{"compound": "Ti₆VSi₄NiW", "space_group": "No. 1", "method": "ML-r2SCAN", "imaginary part of the dielectric constant due to interband transitions at 0.75 eV": 47.1}
{"compound": "MgPtP", "space_group": "No. 216", "method": "ML-r2SCAN", "imaginary part of the dielectric constant due to interband transitions at 0.75 eV": 11.3}
{"compound": "Mn₂Ru₃Sc₃P", "space_group": "No. 189", "method": "ML-r2SCAN", "imaginary part of the dielectric constant due to interband transitions at 0.75 eV": 32.3}
{"compound": "InIr₂Sc₂", "space_group": "No. 71", "method": "ML-r2SCAN", "imaginary part of the dielectric constant due to interband transitions at 0.75 eV": 36.8}